Machine-learning estimates, not calculations

compound; system; method; remark; transition level above valence band (+1/0) [eV]
baddeleyite-type HfO2; B at a Hf site paired with Ta at a Hf site; estimated HSE06; shallow levels aren't counted; 0.76